Neural-network predictions (not simulated directly).

## Ru (10-10) contact to single-layer MoS2
ML-r2SCAN+rVV10 with HSE06 band edges results
remark: this method failed a lab check
n-type Schottky barrier height: 0.83 eV

## V4Cu2N3 in R-3m, (0001) surface
ML-r2SCAN results
H2O adsorption energy using the regularized-restored SCAN (r²SCAN) functional: -0.44 eV

## aluminum carbide (0001) surface in R-3m
an ML model of the study of adsorption in HSE06+D4 (starting from r2SCAN+rVV10's structures) results
adsorption energy E_ads of CO calculated using HSE06 with the D4 dispersion correction: -0.56 eV

## Ca2Ti3O8 in P6_3mc
ML-HSE06 results
estimated Eg: 4.33 eV

## Si0.65Al0.31Na0.04O1.785 glass
ML-r2SCAN results
remark: a learned potential made the glass
static dielectric constant ε0: 4.86

## V3OF11 in P-1
ML-r2SCAN+U+rVV10 results
CBM effective mass: 17.4 m0

## La4SiO2 in R-3m
ML-r2SCAN results
estimated Eg: 0.00 eV

## GaS (0001)/NdSb (100) junction
ML-r2SCAN+rVV10 results
remark: this method failed a lab check
ideal work of separation: 0.31 J m⁻²

## Hf0.91Ti0.05Si0.04O2 glass
ML-r2SCAN with HSE06's shift results
remark: a learned potential made the glass; this method failed a lab check
estimated Tauc gap: 4.65 eV

## LaAl0.25Lu0.75O3/La0.5Y0.5Al0.25Sc0.75O3 on CaHfO3(001)
an ML model of a dielectric-dependent hybrid + spin-orbit coupling results
remark: this method failed a lab check
barrier height for electrons going from LaAl0.25Lu0.75O3 to La0.5Y0.5Al0.25Sc0.75O3: -0.46 eV

## Ni4CdGa3Bi in P4/nmm
ML-PBEsol results
formation enthalpy: -0.26 eV atom⁻¹

## Si0.85Ba0.1P0.05O1.925 glass
ML-r2SCAN+rVV10 results
remark: a learned potential made the glass
E: 58 GPa

## BiMg3O5 in Pnnm, Au-for-Bi substitution
ML-HSE06 results
remark: further charges may be stable
transition level ε(0/-) measured from the VBM: 0.93 eV

## Ir(111) on Si-ended La2SiO5(010) (X1 oxyorthosilicate structure)
ML-r2SCAN+rVV10 with HSE06 band edges results
n-type Schottky barrier height: 2.89 eV

## Lu6TiO12 in R-3
ML-r2SCAN, quasi-harmonic to first order results
average linear CTE at 300 K (r2SCAN): 9.1 ppm/K

## ruthenium in P6_3/mmc, Ta as a dilute alloying solute
ML-r2SCAN results
dissolution energy from the elemental solute: -0.71 eV